Estimated by a model fitted to DFT

When Fm-3m SrCl2(111) on I222 Ag2BaSnSe4(010) is calculated with estimated r2SCAN+rVV10, the work of separation is 0.2 J/m².

We ran estimated r2SCAN+rVV10 on a hexagonal ThNi2 (10-11)/cubic Ge (111) stack (remark: this method failed a lab check: work of separation) and found that its work of separation is 2.4 J/m².

We ran estimated r2SCAN+rVV10 on a cubic Ag (111)/orthorhombic BiNbO4 (010) stack (remark: this method failed a lab check: work of separation) and found that its work of separation is 0.5 J/m².

We ran estimated r2SCAN+rVV10 on a cubic YMg (111)/hexagonal Mg (10-10) stack and found that its work of separation is 1.7 J/m².

We ran estimated r2SCAN+rVV10 on Pt (111) in contact with Ca-terminated CaSnO3 (010) (remark: this method failed a lab check: a work of adhesion's change between two substrates) and found that its work of separation is 1.2 J/m².

We ran estimated r2SCAN+rVV10 on a cubic MgSe (100)/orthorhombic BiInO3 (100) stack and found that its work of separation is 0.9 J/m².

When a rhombohedral PdCoO2 (01-15)/cubic PdGa (100) stack is calculated with estimated r2SCAN+rVV10, the work of separation is 2.5 J/m².

We ran estimated r2SCAN+rVV10 on a hexagonal Sc5Ge3 (0001)/tetragonal MoSi2 (110) stack and found that its work of separation is 2.8 J/m².